# Surrogate-model predictions for materials that may not exist

| formula | theory | remark | result |
|---|---|---|---|
| KDyS2 (0001) on an AlGaN2 (010) [wurtzite (10-10)] substrate | ML-r2SCAN+rVV10 with HSE06 band edges | 4f levels left out | valence-band edge of KDyS2 above that of AlGaN2 3.15 eV |
| orthorhombic SrZrO3 (001) on a TiO2 (112) [I41/amd] substrate | ML-r2SCAN+rVV10 with HSE06 band edges | - | valence-band edge of SrZrO3 above that of TiO2 -0.25 eV |
| Sr2TiO4 (110) on a perovskite CaSnO3 (001) substrate | ML-r2SCAN+rVV10 with HSE06 band edges | - | valence-band edge of Sr2TiO4 above that of CaSnO3 0.64 eV |
| Ia-3 Gd2O3(110) on I-42d CuInS2(110) | ML-r2SCAN+rVV10 with HSE06 band edges | 4f levels left out | valence-band edge of Gd2O3 above that of CuInS2 -2.23 eV |
| Ca4Sb2O (001) on an Ag3AsS3 (11-20) substrate | ML-r2SCAN+rVV10 with HSE06 band edges | - | valence-band edge of Ca4Sb2O above that of Ag3AsS3 0.69 eV |
| Rb2S3 (110) on a SrMg2As2 (0001) substrate, fit 2 | ML-r2SCAN+rVV10 with HSE06 band edges | - | valence-band edge of Rb2S3 above that of SrMg2As2 -1.00 eV |
| hexagonal Si3N4 (0001) on a Ge4As2Te7 (0001) substrate | ML-r2SCAN+rVV10 with HSE06 band edges | - | valence-band edge of Si3N4 above that of Ge4As2Te7 -1.19 eV |
| KLaTe2 (0001) on a perovskite CaSnO3 (100) substrate, fit 2 | ML-r2SCAN+rVV10 with HSE06 band edges | - | valence-band edge of KLaTe2 above that of CaSnO3 3.81 eV |
| BeO (10-10) on a MoSe2 (0001) substrate, fit 2 | ML-r2SCAN+rVV10 with HSE06 band edges | - | valence-band edge of BeO above that of MoSe2 -3.14 eV |
| KSmS2 (0001) on a Ba2SnO4 (001) substrate | ML-r2SCAN+rVV10 with HSE06 band edges | 4f levels left out | valence-band edge of KSmS2 above that of Ba2SnO4 1.47 eV |
| SrCaSn (100) on a LaRhO3 (100) substrate | ML-r2SCAN+rVV10 with HSE06 band edges | - | valence-band edge of SrCaSn above that of LaRhO3 1.16 eV |
| RbCl (100) on a cubic ZrO2 (110) substrate | ML-r2SCAN+rVV10 with HSE06 band edges | - | valence-band edge of RbCl above that of ZrO2 -1.29 eV |
| BeS (100) on a TeO2 (101) substrate | ML-r2SCAN+rVV10 with HSE06 band edges | - | valence-band edge of BeS above that of TeO2 1.27 eV |
| LiCl (100) on a Bi2OS2 (001) substrate | ML-r2SCAN+rVV10 with HSE06 band edges | - | valence-band edge of LiCl above that of Bi2OS2 -2.30 eV |
| P3121 GeO2(10-11) on Fm-3m CaO(100) | ML-r2SCAN+rVV10 with HSE06 band edges | - | valence-band edge of GeO2 above that of CaO -1.57 eV |
| rhombohedral Al2O3 (0001) on a CaAgP (10-10) substrate | ML-r2SCAN+rVV10 with HSE06 band edges | - | valence-band edge of Al2O3 above that of CaAgP -5.12 eV |
| BaI2 (100) on a CaMg2As2 (0001) substrate | ML-r2SCAN+rVV10 with HSE06 band edges | - | valence-band edge of BaI2 above that of CaMg2As2 -3.04 eV |
| CsS (011) on a HgCdTe2 (001) [zincblende (100)] substrate | ML-r2SCAN+rVV10 with HSE06 band edges | - | valence-band edge of CsS above that of HgCdTe2 0.01 eV |
| SrTiO3 (110) on a WSe2 (0001) substrate | ML-r2SCAN+rVV10 with HSE06 band edges | - | valence-band edge of SrTiO3 above that of WSe2 -2.07 eV |
| Pnma YScO3(100) on Pnma Sb2Se3(100) | ML-r2SCAN+rVV10 with HSE06 band edges | - | valence-band edge of YScO3 above that of Sb2Se3 -1.93 eV |
| NaHF2 (01-12) on a WSe2 (0001) substrate, fit 2 | ML-r2SCAN+rVV10 with HSE06 band edges | - | valence-band edge of NaHF2 above that of WSe2 -4.89 eV |
| LaGaO3 (110) on a TeO3 (10-11) substrate | ML-r2SCAN+rVV10 with HSE06 band edges | - | valence-band edge of LaGaO3 above that of TeO3 1.13 eV |
| monoclinic Al2O3 (100) on a Ba3As14 (010) substrate | ML-r2SCAN+rVV10 with HSE06 band edges | - | valence-band edge of Al2O3 above that of Ba3As14 -2.51 eV |
| ZnWO4 (010) on a La2TiO5 (010) substrate | ML-r2SCAN+rVV10 with HSE06 band edges | - | valence-band edge of ZnWO4 above that of La2TiO5 -0.89 eV |
| Ba2ZrO4 (110) on an AgInS2 (101) substrate | ML-r2SCAN+rVV10 with HSE06 band edges | - | valence-band edge of Ba2ZrO4 above that of AgInS2 -1.31 eV |
| CuAlSe2 (110) on a CuInS2 (101) substrate | ML-r2SCAN+rVV10 with HSE06 band edges | - | valence-band edge of CuAlSe2 above that of CuInS2 -0.13 eV |
| Al5C3N (0001) on a RbO (001) substrate | ML-r2SCAN+rVV10 with HSE06 band edges | - | valence-band edge of Al5C3N above that of RbO -1.58 eV |
| R-3c LaAlO3(01-12) on Fd-3m Ge(111) | ML-r2SCAN+rVV10 with HSE06 band edges | - | valence-band edge of LaAlO3 above that of Ge -3.03 eV |
| RuSi (110) on a K3AuO (110) substrate | ML-r2SCAN+rVV10 with HSE06 band edges | - | valence-band edge of RuSi above that of K3AuO 0.57 eV |
| Fdd2 Ag2O3(010) on P-43m Cu3NbS4(100) | ML-r2SCAN+rVV10 with HSE06 band edges | - | valence-band edge of Ag2O3 above that of Cu3NbS4 -0.42 eV |
| Ba3W2O9 (01-12) on an YCrO3 (100) substrate | ML-r2SCAN+rVV10 with HSE06 band edges | - | valence-band edge of Ba3W2O9 above that of YCrO3 -1.39 eV |
| RuSb2 (110) on an AlN (10-10) substrate | ML-r2SCAN+rVV10 with HSE06 band edges | - | valence-band edge of RuSb2 above that of AlN 2.29 eV |